{"compound": "Ni3PtO4", "space_group": "P42/m", "system": "(100) surface, from the bulk band edges", "method": "ML-r2SCAN", "ionization energy [eV]": 5.03}
{"compound": "tetragonal BaFeF₄(112) slab", "space_group": "I4/mcm", "system": "from the bulk band edges", "method": "ML-HSE06", "ionization energy [eV]": 5.53}
{"compound": "monoclinic CaAs₂O₆(110) slab", "space_group": "C2/c", "system": "from the bulk band edges", "method": "ML-HSE06", "ionization energy [eV]": 8.30}
{"compound": "trigonal PbCrPaO₆(0001) slab", "space_group": "P312", "system": "from the bulk band edges", "method": "ML-r2SCAN", "ionization energy [eV]": 5.91}